- NaLi3Mn2Co2F16 [#12]: ML-r2SCAN+U density of states effective mass for electrons 8.4 m0
- C22H32CuN12O10 [#2]: ML-r2SCAN+rVV10 density of states effective mass for electrons 13.7 m0
- ScTeCl [#129]: ML-r2SCAN+rVV10 density of states effective mass for electrons 2.30 m0
- Th3(BO3)4 [#220]: ML-r2SCAN density of states effective mass for electrons 9.4 m0